Rough figures, taken from calculations and perturbed at random

- alpha-quartz GeO2, nearest-neighbour configuration of Al substituting for Ge and Hf occupying one Ge site: approximate HSE06 (remark: the host may rearrange around Al_Ge–Hf_Ge(+1)) reaction energy gain for Al_Ge(+1) + Hf_Ge(0) → Al_Ge–Hf_Ge(+1) -0.04 eV